Mn₆ZnPd₇O₁₄ (No. 148) by ML-HSE -> predicted band gap 0.00 eV
(0001) W₃Se₄O₂ surface (No. 187) by ML-r2SCAN+rVV10 -> surface energy 0.17 J/m²
a-Si₂₈Al₅.₆Ti₃.₇O₄₄.₅N₁₈.₂ by an ML model of a learned potential -> density 2.65 g/cm³
LuAgRb₂Cl₆ (No. 148) by ML-r2SCAN+rVV10 -> formation energy -2.16 eV per atom
HfMg2ZrZn2O8 (I4mm) by ML-HSE06 with spin-orbit coupling where it matters, over all directions -> mean electron effective mass 0.41 electron masses
Ga₄HfTb₃ (No. 123), neutral vacancy on the terbium sublattice (V_Tb), Tb-rich by ML-r²SCAN -> formation energy 1.91 eV
1L-ZrS₂ in contact with Tl(0001) by ML-r2SCAN+rVV10 with HSE06 band edges (remark: this method failed a lab check) -> electron barrier 0.28 eV
lanthanum platinum borocarbide (LaPt₂B₂C) (No. 139), (110) slab by ML-r²SCAN -> work function 3.71 eV
amorphous arsenic-tellurium-selenium (47 at.% As, 39 at.% Te and 14 at.% Se) by ML-r2SCAN+D3 (remark: a learned potential made the glass) -> predicted gap without tail states 1.14 eV
a-Ga₂₅.₇Mg₆.₇P₄.₄Y₂.₈O₆₀.₄ by ML-r2SCAN+rVV10 (remark: a learned potential made the glass) -> density 4.53 g/cm³
W₂Ni₃O₉ (No. 11) by ML-HSE -> electronic permittivity 3.78
Ti₁₁B₁₈C₂ (No. 166) by ML-r²SCAN -> formation energy -1.08 eV per atom